compound, functional, remark, unrelaxed work of separation [J m-2]
largely disordered Pb3Al on amorphous Al2O3, ML-r2SCAN, a learned potential made the glass, 0.7
ZrO₂ with a WTa metal gate, ML-r2SCAN, a learned potential made the glass, 3.6
HfO₂ with a largely disordered Ni₃W metal gate, ML-r2SCAN, a learned potential made the glass, 2.5
Al₂O₃ with a SnLu metal gate, ML-r2SCAN, a learned potential made the glass, 2.1
HfO₂ with a Re₃Sc metal gate, ML-r2SCAN, a learned potential made the glass, 3.6
crystalline NbN on amorphous HfSiO4 with 7 O/nm² between them, ML-r2SCAN, a learned potential made the glass, 2.5
ZrO₂ with a crystalline Ti₃HfC₄ metal gate, ML-r2SCAN, a learned potential made the glass, 2.0
Al₂O₃ with a MgAl metal gate, ML-r2SCAN, a learned potential made the glass, 1.7
"Al₂O₃ with a TaY metal gate, with 4.5 interfacial O atoms per nm²", ML-r2SCAN, a learned potential made the glass, 3.2
ZrO₂ with a crystalline MoTiC₂ metal gate, ML-r2SCAN, a learned potential made the glass, 1.5
HfO₂ with a Pt₃Co metal gate, ML-r2SCAN, a learned potential made the glass, 1.7
Zr3Nb on amorphous ZrO2, ML-r2SCAN, a learned potential made the glass, 4.1
crystalline TiCaN2 on amorphous Al2O3 with 7 O/nm² between them, ML-r2SCAN, a learned potential made the glass, 2.9
HfSiO₄ with a C₃Zr metal gate, ML-r2SCAN, a learned potential made the glass, 1.1
Al₂O₃ with an In₃Pt metal gate, ML-r2SCAN, a learned potential made the glass, 0.5
"ZrO₂ with a RuTi metal gate, with 7 interfacial O atoms per nm²", ML-r2SCAN, a learned potential made the glass, 3.7
ZrO₂ with a Pb₃Pt metal gate, ML-r2SCAN, a learned potential made the glass, 0.2
"ZrO₂ with a crystalline PtW metal gate, with 4.5 interfacial O atoms per nm²", ML-r2SCAN, a learned potential made the glass, 3.1
ZrO₂ with a crystalline MgTiSc₂ metal gate, ML-r2SCAN, a learned potential made the glass, 4.5
"HfO₂ with an AuTi metal gate, with 4.5 interfacial O atoms per nm²", ML-r2SCAN, a learned potential made the glass, 3.7
crystalline Ta3Pd on amorphous HfO2, ML-r2SCAN, a learned potential made the glass, 3.3
ZrO₂ with a NiTi metal gate, ML-r2SCAN, a learned potential made the glass, 3.7
"HfSiO₄ with a Ta₃Ti metal gate, with 2 interfacial O atoms per nm²", ML-r2SCAN, a learned potential made the glass, 2.3
largely disordered Mg3Nb on amorphous Al2O3 with 2 O/nm² between them, ML-r2SCAN, a learned potential made the glass, 2.7
Ru3Au on amorphous HfO2, ML-r2SCAN, a learned potential made the glass, 1.2
HfO₂ with an YSr metal gate, ML-r2SCAN, a learned potential made the glass, 3.0
Al₂O₃ with a crystalline V₃Ru metal gate, ML-r2SCAN, a learned potential made the glass, 3.0
ZrO₂ with a crystalline Re₃W metal gate, ML-r2SCAN, a learned potential made the glass, 2.6
Al₂O₃ with a Cd₃Y metal gate, ML-r2SCAN, a learned potential made the glass, 1.6
Si3Tc on amorphous Al2O3, ML-r2SCAN, a learned potential made the glass, 1.3
Al₂O₃ with a crystalline HfW metal gate, ML-r2SCAN, a learned potential made the glass, 3.9
ZrO₂ with a Sr₃Ti metal gate, ML-r2SCAN, a learned potential made the glass, 3.4